Rough figures, taken from calculations and perturbed at random

crystal, symmetry, case, functional, remark, result
α-Al2O3, -, La–Zn complex (La_Al–Zn_Al), approximate HSE, La_Al–Zn_Al(+3) may not be converged; the host may rearrange around La_Al–Zn_Al(+2); the host may rearrange around La_Al–Zn_Al(+3), (3+/2+) charge transition level below the CBM 7.88 eV
monoclinic HfO2, "P21/c, #14", F–In complex (F_O–In_Hf), approximate HSE, -, "E_bind (F_O (q = -1) + In_Hf (q = -1) -> (F_O-In_Hf) (q = -2), positive if bound) 1.1 eV"
monoclinic ZrO2, "P21/c, #14", "diffusion of interstitial Sn, q = +4", approximate HSE, -, energy barrier for migration along [1 0 1] 2.17 eV
Si, -, Au–C complex (Au_Si–C_Si), approximate HSE, at or just beyond a band edge in HSE06, (-/2-) charge transition level above the VBM 0.74 eV
GaN, -, Ca–Ca complex (Ca_Ga–Ca_Ga), approximate HSE, the host may rearrange around Ca_Ga–Ca_Ga(+1), "E_bind (Ca_Ga (q = 0) + Ca_Ga (q = +1) -> (Ca_Ga-Ca_Ga) (q = +1), positive if bound) 0.93 eV"
ordered Hf0.5Zr0.5O2, "Pc, #7", "Sr–Ti complex (Sr_Hf–Ti_Hf), ordered alloy structure", approximate HSE, the host may rearrange around Sr_Hf–Ti_Hf(+1); a lower state of Sr_Hf–Ti_Hf(+1) may be missing; the host may rearrange around Sr_Hf–Ti_Hf(0), (+/0) charge transition level above the VBM 0.41 eV
AlN, -, Ca–Li complex (Ca_Al–Li_Al), approximate HSE, the host may rearrange around Ca_Al–Li_Al(+2); the host may rearrange around Ca_Al–Li_Al(+1), (2+/+) charge transition level above the VBM -0.06 eV
α-CaF2, -, O–Y complex (O_F–Y_Ca), approximate HSE, -, "E_bind (neutral defects, positive if bound) 5.63 eV"
low quartz (SiO2), -, Sn–H complex (Sn_Si–H_i), approximate HSE, -, acceptor ionization energy (0/-) 4.55 eV
GaAs, -, In–vacancy complex (In_Ga–V_Ga), approximate HSE, In_Ga–v_Ga can rearrange into a lower defect; v_Ga can rearrange into a lower defect, "E_bind (neutral defects, positive if bound) 0.06 eV"
InGaZnO4, P2/m, "W on In's site next to interstitial F, an ordered alloy", approximate HSE, W_In(+3) may not be converged; F_i can rearrange into a lower defect, "E_bind (W_In (q = +3) + F_i (q = -1) -> (W_In-F_i) (q = +2), positive if bound) 1.4 eV"
4H-SiC, P63mc, interstitial C next to interstitial N, approximate HSE, -, (+/-) charge transition level above the VBM 2.11 eV
2H-WSe2, -, N–P complex (N_Se–P_Se), approximate HSE, -, "E_bind (N_Se (q = 0) + P_Se (q = -1) -> (N_Se-P_Se) (q = -1), positive if bound) 0.29 eV"
hexagonal BN, "P63/mmc, #194", "diffusion of interstitial Co, q = +1, unpaired electrons: 2", approximate r²SCAN, -, Em in the (0 0 1) plane 0.99 eV
rutile SnO2, "P42/mnm, #136", "diffusion of interstitial vanadium, q = +4, unpaired electrons: 1", approximate HSE, -, energy barrier for migration along [0 0 1] 0.46 eV
cuprite Cu2O, "Pn-3m, #224", "diffusion of interstitial N, q = +1, unpaired electrons: 2", approximate r²SCAN, -, energy barrier for three-dimensional migration 1.12 eV